Machine-learning estimates, not calculations

zinc-blende BAs, Ti on the B site paired with a B vacancy with charge -4; ML-HSE06; migration barrier: 3.82 eV
SiC (space group F-43m), substitutional Bi on the C sublattice diffusing with a C vacancy in the +1 charge state, 3C; estimated HSE06; energy barrier for diffusion (excluding formation): 6.86 eV
SnO2 (space group P42/mnm), O-site As with an adjacent O vacancy [-1], rutile; ML-predicted HSE06; migration barrier: 3.18 eV
hafnon, HfSiO4, C in place of one O atom paired with In on the Hf site; surrogate HSE06; reaction energy gain for C_O(-2) + In_Hf(-1) → C_O–In_Hf(-3): -0.55 eV
3C-GaP, complex of Te occupying one P site and La substituting for Ga at nearest-neighbour separation; estimated HSE06; binding energy of the +1 complex: -0.02 eV
cubic Sc2O3 (space group Ia-3), Ca on Sc's site next to Ca on Sc's site; ML-HSE06; binding energy of the neutral pair: 0.72 eV
monoclinic HfO2, nearest-neighbor pair of Nb at a Hf site and substitutional In on the Hf sublattice; ML-predicted HSE06 (remark: shallow levels aren't counted); transition level above valence band (-1/-2): 4.74 eV
Si2N2O (space group Cmc21), Ca in place of one Si atom next to substitutional Mg on the Si sublattice; ML-estimated HSE06 (remark: shallow levels aren't counted); transition level for +1/0 relative to the VBM: 0.55 eV
ceria (CeO2) (space group Fm-3m), interstitial H next to interstitial vanadium (V, which isn't a vacancy); ML-predicted HSE06 (remark: shallow levels aren't counted); (+4/+3) CTL above the VBM: 2.3 eV
β-Si3N4, complex of Ga in place of one N atom and Mn replacing a Si atom; ML-HSE06; binding energy (positive if they attract) (Ga_N(0) + Mn_Si(-1) → Ga_N–Mn_Si(-1)): 1.73 eV
cubic In2O3, F-on-O substitution as a nearest neighbour of a single S atom replacing O; ML-estimated HSE06; binding energy (positive if they attract) (between neutral defects): 0.17 eV
α-quartz SiO2, first-neighbour pair formed by a single Ga atom replacing Si and a single Y atom replacing Si; ML-HSE06; binding energy (positive if they attract) (Fermi level at the valence band's top): 1.13 eV